Calculated results with some random noise added

Task: estimate the approximate HSE06 result for the nearest-neighbour configuration of a single H interstitial and one F atom in place of a host O atom in o-HfO2 in Pca21.
Answer: binding energy of the pair in charge state -2 0.44 eV